Within ML-r2SCAN+rVV10, amorphous Se0.62Te0.31Ge0.07 (remark: a learned potential made the glass) is found to have a formation energy of 0.05 eV/atom. Within ML-r²SCAN, trigonal ZrTaTiGe6Pd7 (space group #157) is found to have a bare plasma frequency ωpl of 2.81 eV. 1L-GaTe in contact with Ir(110) was studied in ML-r2SCAN+rVV10 with HSE06 band edges (remark: this method failed a lab check), where its n-type barrier height equals 0.85 eV. orthorhombic Mo2GeS(010) surface (space group #26) was studied in ML-r2SCAN+rVV10, where its workfunction equals 4.68 eV. 1L-MoSSe (Se side down) in contact with Mo(111) was studied in ML-r2SCAN+rVV10 with HSE06 band edges (remark: this method failed a lab check), where its n-type barrier height equals 0.78 eV. hexagonal ZnCdSe2F12 (space group #194) was studied in ML-r2SCAN+rVV10, where its predicted band gap equals 5.09 eV. Within ML-r2SCAN+rVV10 with HSE06 band edges, a missing Te atom in tetragonal barium lanthanum zinc telluride BaLa2ZnTe5 (space group #140) (in the growth limit that most favours this defect) (remark: further charges may be stable) is found to have a formation energy (EF = Eg/2) of 0.86 eV. orthorhombic Li2Ge2Se5 (space group #63) was studied in ML-HSE06, where its predicted band gap equals 2.55 eV. monoclinic Na2Ga6Pb2W3 intermetallic (space group #15) was studied in ML-r²SCAN, where its predicted band gap equals 0.00 eV. Within ML-r2SCAN+rVV10, AlInP2(001) [zincblende (100)] on a Ti9Se2(010) substrate (remark: this method failed a lab check) is found to have a work of separation of 1.85 J m-2. MgAl2O4(100) with a Cu2ZnGeSe4(101) overlayer was studied in ML-r2SCAN+rVV10 with HSE06 band edges, where its VBO (film relative to the substrate) equals 3.69 eV. Within ML-r2SCAN+U, triclinic sodium nickel rhodium oxide Na4NiRhO6 (space group #2) is found to have a bulk modulus K of 92 GPa.